Machine-learning estimates for materials that may not exist (not first-principles results).

With ML-r2SCAN+rVV10, we obtain for amorphous NbGaSbS (atomic ratio Nb:Ga:Sb:S = 28:5:61:6) (remark: a learned potential made the glass) a density of 6.54 g/cm³.
With ML-r2SCAN+rVV10, we obtain for a (010) slab of Cr<sub>4</sub>Ni<sub>8</sub>PPt<sub>2</sub>Se<sub>24</sub> (C2/m, #12) a surface energy of 0.78 J/m2.
With an ML model of a dielectric-dependent hybrid + SOC, we obtain for the interface of β-Ga<sub>2</sub>O<sub>3</sub> with β-Ga<sub>0.75</sub>Al<sub>1.25</sub>O<sub>3</sub> grown on β-In<sub>0.25</sub>Ga<sub>1.75</sub>O<sub>3</sub>(001) (remark: this method failed a lab check) a hole barrier from the first layer into the second of 0.20 eV.
With ML-r2SCAN+rVV10 with HSE06 band edges, we obtain for Si<sub>3</sub>N<sub>4</sub>(10-10) [P6<sub>3</sub>/m] on Cu<sub>2</sub>O(111) [Pn-3m] a valence offset (film less substrate) of -0.99 eV.
Calculations on a (102) slab of BeK<sub>2</sub>SiS<sub>4</sub> (Fddd, #70) with ML-r2SCAN+rVV10 yield an ionization energy of 4.79 eV.
Calculations on Cr<sub>3</sub>Hf on an Al<sub>2</sub>O<sub>3</sub> substrate with ML-r²SCAN (remark: a learned potential made the glass) yield a unrelaxed work of separation of 3.08 J/m².
Calculations on Gd on In's site in In4Sn3O12 (P-1) with an ML model of the study of a defect (r2SCAN, against HSE06's band edges) (remark: further charges may be stable) yield a defect's formation energy in mid-gap, under the growth that favours it of -0.05 eV.
Calculations on La11Co2CuBi6 (P-62m) with ML-PBEsol + SOC yield a phonon-limited resistivity at 300 K of 184 μΩ cm.